The Ti_Ta defect in alumotantite (aluminum tantalate) was studied in ML-DFT-HSE06 (remark: further charges may be stable), where its charge-state transition level (-1/0) referenced to the VBM equals 0.86 eV.
Within ML-DFT-HSE06, the Mg_In defect in BaIn₂Se₄ (Fddd) (remark: further charges may be stable) is found to have a charge-state transition level (-1/0) referenced to the VBM of 0.42 eV.
The V_H defect in BeB₁₂H₁₂ (R3̄) was studied in ML-DFT-HSE06 (remark: further charges may be stable), where its charge-state transition level (-1/0) referenced to the VBM equals 5.07 eV.
Within ML-DD-RSH-CAM, the N_O defect in ZnInAlO₄ (Cmcm) (remark: further charges may be stable) is found to have a charge-state transition level (-1/0) referenced to the VBM of 2.54 eV.
The Zn_Te defect in molybdenum ditelluride (P6₃/mmc) was studied in ML-r2SCAN+rVV10 with HSE06 band edges (remark: further charges may be stable), where its charge-state transition level (-1/0) referenced to the VBM equals 0.73 eV.
Within ML-DFT-HSE06, the Sbᵢ defect in Cs₁₁Sb₃O₁₃ (P1̄) (remark: further charges may be stable) is found to have a charge-state transition level (-1/0) referenced to the VBM of 2.84 eV.
The W_Ta defect in BaTaF₇ (Pa3̄) was studied in ML-r2SCAN with HSE06 band edges (remark: further charges may be stable), where its charge-state transition level (-1/0) referenced to the VBM equals 6.25 eV.
Within ML-r2SCAN+rVV10 with HSE06 band edges, Cl on Se's site in YBSe3 (P21/c) (remark: further charges may be stable) is found to have a charge-state transition level (-1/0) referenced to the VBM of 2.05 eV.